# Estimates from a network trained on simulations for real and hypothetical materials (not first-principles results)

crystal; space group; system; functional; work function [eV]
Ge3Se4; R-3m; (0001) surface; ML-r2SCAN+rVV10; 5.25